Estimates, from a fitted model

Columns: ML-estimated formation energy [eV/atom]; ML-estimated bulk modulus [GPa]; ML-estimated thermal conductivity [W m⁻¹ K⁻¹]
AlPb2Fe9: 0.06 110 9
cubic InN0.01As0.99 (F-43m, cubic): -0.28 59 15
La1.45Ca1.55Te4: -1.73 37 1.1
Rb3SrFe3Br14: -1.33 12 0.8
Cs2Au: -0.27 7.7 3.1
Ir0.6Ti0.4Se1.95: -0.70 52 4.6
TlAg: 0.02 52 40
H2CrO4: -1.32 21 2.7
GaFe4Br5O20: -0.60 41 2.6
RbCoBr3: -1.28 17 0.9
MgP2: -0.53 51 7.2
Sn2Ni: -0.24 100 52
RhPt5: 0.02 270 50
Fm-3m Cs2NaSmBr6: -2.17 16 0.50
Sr0.85Ca0.15Si: -0.53 49 3.6
Be5P2O10: -2.95 130 11